Q: What does ML-DFT (r2SCAN) give for ZrNiAl (space group Pnma)?
A: The unscreened intraband plasma energy is 3.3 eV.

Task: estimate the ML-r2SCAN+rVV10 result for orthorhombic Ru2InSb5 (space group Pnma, No. 62).
Answer: unscreened intraband plasma energy 1.8 eV

Task: estimate the ML-DFT (r2SCAN) result for monoclinic Y2Mo3Si4 (space group P2_1/c, No. 14).
Answer: unscreened intraband plasma energy 1.6 eV

Q: What does ML-DFT (r2SCAN) give for cubic Nb3TePtO (space group Pm-3n, No. 223)?
A: The unscreened intraband plasma energy is 2.8 eV.

Q: What does ML-DFT (r2SCAN) give for Ba3YMn2Zn6 (space group Amm2)?
A: The unscreened intraband plasma energy is 2.6 eV.

Task: estimate the ML-DFT (r2SCAN) result for orthorhombic Sc5VCr3Ru3 (space group Immm, No. 71).
Answer: unscreened intraband plasma energy 2.7 eV

Q: What does ML-DFT (r2SCAN) give for orthorhombic Ba2Ag5In5 (space group Amm2, No. 38)?
A: The unscreened intraband plasma energy is 3.1 eV.

Q: What does ML-DFT (r2SCAN) give for trigonal ZrTi2C3 (space group P-3m1, No. 164)?
A: The unscreened intraband plasma energy is 3.6 eV.